ML estimates for real and hypothetical materials (not calculations):

ML-r2SCAN+rVV10 run on Pm-3m LaZn(111) on P63/mmc C(0001) (remark: this method failed a lab check) finished: W_sep = 1.01 J/m^2